Estimated by a model fitted to DFT

Crystal  Theory  Remark  Interfacial work of separation [J m-2]
hexagonal MoC(112̄0) on an orthorhombic SrCO₃(001) substrate  surrogate r2SCAN+rVV10  this method failed a lab check: work of separation  1.5
monoclinic TaAs₂(101̄) on a trigonal SiTe₂(0001) substrate  surrogate r2SCAN+rVV10  -  0.3
chalcopyrite AgAlTe₂(110) on a stannite Cu₂CdGeTe₄(110) substrate  surrogate r2SCAN+rVV10  -  0.7
orthorhombic Au₂O₃(010) on an α-SnWO₄(010) substrate  surrogate r2SCAN+rVV10  -  1.1
cubic TiW(100) [bcc (100)] on a CaCu5-type ThIr₅(0001) substrate  surrogate r2SCAN+rVV10  -  5.9
Fm-3m Cu(111) on I4/mmm Sr4P2O(001)  surrogate r2SCAN+rVV10  this method failed a lab check: work of separation  1.2
P63/mmc Be(0001) on Im-3m W(110)  surrogate r2SCAN+rVV10  -  4.6
rock-salt CdO(100) on a cubic SrTiO₃(100) substrate  surrogate r2SCAN+rVV10  -  1.6
cubic Ni₃Ge(111) on a cubic FeRh(111) substrate  surrogate r2SCAN+rVV10  -  3.4
orthorhombic Ag₃Sn(100) on a hexagonal YCu₅(101̄0) substrate  surrogate r2SCAN+rVV10  -  2.2
P63/mmc PdTe(10-10) on Pnma ZrPtGe(100)  surrogate r2SCAN+rVV10  -  3
tetragonal TiGa₃(112) on a δ-UO₃(100) substrate  surrogate r2SCAN+rVV10  this method failed a lab check: work of separation  1.5
tetragonal TiAl₃(112) on a monoclinic Y₂MoO₆(010) substrate  surrogate r2SCAN+rVV10  this method failed a lab check: work of separation  2.2
trigonal BeF₂(101̄0) on a cubic CoO(100) substrate  surrogate r2SCAN+rVV10  -  1
orthorhombic Ni₂Ge(101) on a hexagonal Co(0001) substrate  surrogate r2SCAN+rVV10  -  3.6
orthorhombic YSi(010) on a rhombohedral MnTiO₃(0001) substrate  surrogate r2SCAN+rVV10  this method failed a lab check: work of separation  2.1
orthorhombic Nb₂B₃(010) on a fcc Pt(100) substrate  surrogate r2SCAN+rVV10  -  5.5
cubic AcH₂(110) on a monoclinic Al₂O₃(100) substrate  surrogate r2SCAN+rVV10  this method failed a lab check: work of separation  0.8
η′-Cu₆Sn₅(100) on an α-Al(110) substrate  surrogate r2SCAN+rVV10  -  1.6
tetragonal YB₄(110) on a tetragonal FePd(001) substrate  surrogate r2SCAN+rVV10  -  4.5
WC-type ZrTe(101̄1) on a cubic AlSb(110) substrate  surrogate r2SCAN+rVV10  this method failed a lab check: work of separation  1.4
hexagonal Ru(0001) on an orthorhombic YAlO₃(110) substrate  surrogate r2SCAN+rVV10  this method failed a lab check: work of separation  1.2
CsCl-type NdHg(110) on a cubic Laves phase PrPt₂(110) substrate  surrogate r2SCAN+rVV10  -  2.8
Pt₃Sn(111) coating on rock salt-structured TaN(110)  surrogate r2SCAN+rVV10  this method has passed no lab check, and failed one on pairs that react  3.6
bcc Ra(110) on a tetragonal CuGaS₂(110) substrate  surrogate r2SCAN+rVV10  this method failed a lab check: work of separation  1.5
cubic HoTl(111) on a hexagonal ScB₂(101̄1) substrate  surrogate r2SCAN+rVV10  -  2.3
cubic Laves phase YNi₂(100) on a cubic YMg(110) substrate  surrogate r2SCAN+rVV10  -  2.6
rhombohedral KErS₂(101̄1) on a rhombohedral Bi₂Se₃(0001) substrate  surrogate r2SCAN+rVV10  -  0.2
antiperovskite Ti₃InN(100) on an orthorhombic GaO₂H(100) substrate  surrogate r2SCAN+rVV10  this method failed a lab check: work of separation  1.5
hexagonal NbAu₂(112̄0) on a tetragonal FePd(001) substrate  surrogate r2SCAN+rVV10  -  4.1
α-Al(100) on an antifluorite K₂Te(111) substrate  surrogate r2SCAN+rVV10  this method failed a lab check: work of separation  0.3
Rh(001) coating on TiSi-terminated Ti₅Si₃(0001)  surrogate r2SCAN+rVV10  this method has passed no lab check, and failed one on pairs that react  5.3